Approximate values from a learned model for real and hypothetical materials

Calculations on Ag2MgSiTe4 in Pc, no. 7 with ML-r2SCAN+rVV10 and r2SCAN yield a largest longitudinal g of 48 mV m/N.
With ML-r2SCAN+rVV10 and r2SCAN, we obtain for C5H8NaAsO4 in P1 a largest longitudinal g of 239 mV m/N.
Calculations on Ag2CdGeS4 in Pc, no. 7 with ML-r²SCAN yield a largest longitudinal g of 104 mV m/N.
With ML-r²SCAN, we obtain for BaMg3OF6 in P212121, no. 19 a largest longitudinal g of 15 mV m/N.
Calculations on SrAlSbO in P63mc, no. 186 with ML-r²SCAN yield a largest longitudinal g of 62 mV m/N.
With ML-r²SCAN, we obtain for MgS2 in P63, no. 173 a largest longitudinal g of 30 mV m/N.
With ML-r2SCAN+rVV10 and r2SCAN, we obtain for ZnGa2Te4 in C2 a largest longitudinal g of 15 mV m/N.
Calculations on Au3Gd5O12 in I212121, no. 24 with ML-r2SCAN and HSE06 yield a largest longitudinal g of 8 mV m/N.
Calculations on In4Al4O11 in P1, no. 1 with ML-r²SCAN yield a largest longitudinal g of 41 mV m/N.
Calculations on BiYTeO6 in P312, no. 149 with ML-r²SCAN yield a largest longitudinal g of 26 mV m/N.
Calculations on K3CrO4 in Fmm2, no. 42 with ML-r2SCAN+U and HSE06 yield a largest longitudinal g of 143 mV m/N.
With ML-r2SCAN+rVV10 and r2SCAN, we obtain for Al2SbP in I-42d, no. 122 a largest longitudinal g of 6 mV m/N.
Calculations on Sr(NO3)F in P-62m with ML-r²SCAN yield a largest longitudinal g of 135 mV m/N.
With ML-r²SCAN, we obtain for Mg4B6O12S in I-43m a largest longitudinal g of 35 mV m/N.
Calculations on Al5As3S3 in Cm, no. 8 with ML-r2SCAN and HSE06 yield a largest longitudinal g of 34 mV m/N.
Calculations on KLiBeF4 in P63, no. 173 with ML-r²SCAN yield a largest longitudinal g of 81 mV m/N.